To the reader: each result here is what a machine-learned model estimates the named functional would give, not a calculation or measurement. Some random noise has been added.

What does surrogate r2SCAN give for the minimum segregation energy (interface minus semiconductor interior, at the most favourable site) of CoSi on Ge(111) with an interstitial Hf atom at the interface (remark: an idealized interface)? about -2.8 eV.
In this work, the interface segregation energy (referenced to the dopant inside the semiconductor, negative if the best interface site attracts it) for substitutional Te on the Si site at the plane of contact between a-Hf0.6Mg0.4O1.6 and Si(001) (remark: an idealized interface; a learned potential made the glass) at the surrogate r2SCAN level is -0.9 eV.
Surrogate HSE06 | W$_{i}$-Zr$_{Si}$ in zinc-blende Si$_{0.5}$Ge$_{0.5}$ (#216, alloy with ordered site occupancy) | complex binding energy for neutral defects (energy cost of separating the pair) | about 1.3 eV
For the defect in diamond cubic Si made by adding the W_i defect to the dopant-decorated vacancy Al4V, the trapping energy (energy released when the neutral cluster binds one more neutral interstitial) expected from surrogate HSE06 is 1.9 eV.
The segregation energy (final minus initial energy as the dopant leaves the semiconductor interior for the best interface site) obtained with surrogate r2SCAN for an interface between TaCr2 (relaxed from COD 1527318) and Ge(001) containing interstitial Pt (remark: an idealized interface) is -2.2 eV.
Question: For the Co(0001)-on-N-terminated δ-MoN-type MoN(11-20) interface carrying H at a coverage of 0.14 ML (remark: this method has passed no lab check, and failed one on pairs that react), what is the relaxed work of adhesion in surrogate r²SCAN+rVV10? Answer: 2.00 J/m2.
The surrogate HSE06 functional places the binding energy (positive if they attract) (between neutral defects) for the arsenic–molybdenum complex (As_Si–Mo_i) in zircon (ZrSiO4) at about 0.88 eV.
In this work, the complex binding energy (neutral pair from neutral constituents, positive = bound) for the Cd_Ge–Ag_Ge center in diamond-cubic germanium at the surrogate HSE06 level is 0.8 eV.
For the nearest-neighbour pair of a vacant W site and As on the W sublattice in single-layer WSe2, the neutral-pair binding energy expected from surrogate HSE06 is about 0.6 eV.
With exchange and correlation described by surrogate HSE06, the pair binding energy (positive means attraction) for neutral defects for Se incorporated on the O sublattice adjacent to Ca incorporated on the Ti sublattice in anatase titania (I4$_{1}$/amd) is about 0.51 eV.
Going by surrogate r2SCAN, the bulk-to-interface segregation energy for an interstitial Au atom at the plane of contact between a-Ga2O3 and Si(001) (remark: an idealized interface; a learned potential made the glass) should be -1.92 eV.
The surrogate HSE06 interstitial trapping energy for a single Ta interstitial held at a vacant site bordered by two Se in substitutional positions in diamond cubic Si (No. 227) (remark: all defects neutral) is 1.50 eV.
